Crystal & Symmetry & Case & Functional & Remark & Result \\
\hline
Ba2Cl3F13 & R-3 & F vacancy & ML-DD-RSH-CAM & further charges may be stable & transition level above valence band (+1/0) 4.28 eV \\
CuSr2O3 & C2/m & - & ML-r²SCAN and HSE06 & - & static dielectric constant 12.2 \\